Surrogate-model predictions

Formula  Functional  Remark  Work of separation [J/m²]
MgTe2(110) [Pa-3] covered by BeS(110) [F-43m]  ML-predicted r2SCAN+rVV10  -  0.4
In(101) in contact with scheelite-type CaWO4(001)  ML-predicted r2SCAN+rVV10  this method failed a lab check: a work of adhesion's change between two substrates  0.36
BAs(111)A [F-43m] covered by KHoS2(0001) [R-3m]  ML-predicted r2SCAN+rVV10  -  0.3
Pt(001) on MoSi-ended Mo3Si(001) (A15 structure)  ML-predicted r2SCAN+rVV10  this method has passed no lab check, and failed one on pairs that react  4.91
NdZn(100) [Pm-3m] covered by Cu3Au(100) [Pm-3m]  ML-predicted r2SCAN+rVV10  -  3.18
Hf(0001) in contact with pseudobrookite-type Ta3N5(110)  ML-predicted r2SCAN+rVV10  this method failed its lab check  3.23
K(110) in contact with rock salt-type TiC(001)  ML-predicted r2SCAN+rVV10  this method has passed no lab check, and failed one on pairs that react  0.66
SrRuO3(010) [Pnma] covered by Cr5B3(101) [I4/mcm]  ML-predicted r2SCAN+rVV10  -  4.85
SrCO3(001) [Pnma] covered by Cu3Au(111) [Pm-3m]  ML-predicted r2SCAN+rVV10  this method failed a lab check: work of separation  0.44
P-6m2 MoP(0001) on Pm-3m TiRu(110)  ML-predicted r2SCAN+rVV10  -  5.04
Pr2O3(0001) [P-3m1] covered by TaSe3(001) [P21/m]  ML-predicted r2SCAN+rVV10  this method failed a lab check: work of separation  0.81
MoTe2(0001) [P63/mmc] covered by IrGe4(0001) [P3121]  ML-predicted r2SCAN+rVV10  this method failed a lab check: work of separation  0.77
Cmcm DyCl3(021) on I41/amd ScVO4(110)  ML-predicted r2SCAN+rVV10  -  0.41
InSe(0001) [P-6m2] covered by Pt2Si(101) [I4/mmm]  ML-predicted r2SCAN+rVV10  this method failed a lab check: work of separation  0.96
AlTi4N3(0001) [P63/mmc] covered by WB(001) [I41/amd]  ML-predicted r2SCAN+rVV10  -  5.67
Sb(0001) on Ta-ended Ta2AlC(0001) (211 MAX structure)  ML-predicted r2SCAN+rVV10  this method has passed no lab check, and failed one on pairs that react  1.98
NiGe(001) [Pnma] covered by ScNi2(100) [Fd-3m]  ML-predicted r2SCAN+rVV10  -  3.38
Pm-3m SrHg(100) on R-3m NaInSe2(10-14)  ML-predicted r2SCAN+rVV10  this method failed a lab check: work of separation  1.78
WS2(0001) [P63/mmc] covered by Zr2InN(0001) [P63/mmc]  ML-predicted r2SCAN+rVV10  this method failed a lab check: work of separation  2.33
I4/mmm WSi2(001) on I4/mmm NbGa3(001)  ML-predicted r2SCAN+rVV10  -  3.18
CuAu(001) [P4/mmm] covered by HoTl(100) [Pm-3m]  ML-predicted r2SCAN+rVV10  -  3.54
Ti5Te4(100) [I4/m] covered by TaO2(101) [P42/mnm]  ML-predicted r2SCAN+rVV10  -  0.85
CuAl2(211) [I4/mcm] covered by Ti2O(10-10) [P-3m1]  ML-predicted r2SCAN+rVV10  -  3.83
Im-3m Fe(111) on P-62m CaAgP(0001)  ML-predicted r2SCAN+rVV10  this method failed a lab check: work of separation  1.65